Estimated by a model fitted to DFT

estimated HSE06 predicts that a nearest-neighbor pair of an extra, interstitial H atom and Pt substituting for C in diamond has an association energy for Pt_C(-1) + H_i(0) → Pt_C–H_i(-1) of 2.34 eV.
estimated HSE06 gives a vacant O site directly beside one N atom in an interstitial position in monoclinic HfO2 (space group P21/c) a binding energy (positive if they attract) (v_O(0) + N_i(-3) → v_O–N_i(-3)) of 1.01 eV.
ML-HSE06 predicts that a Si_Sr substitution beside Mg on the Sr site in tetragonal SrTiO3 (space group I4/mcm) has a charge-neutral pair binding energy of 0.07 eV.
estimated HSE06 gives the Ge-on-Al substitution in the first coordination shell of Cu at an interstitial site in alpha-Al2O3 (space group R-3c) a fixed-charge binding energy for Ge_Al(+1) + Cu_i(+2) → Ge_Al–Cu_i(+3) of -0.88 eV.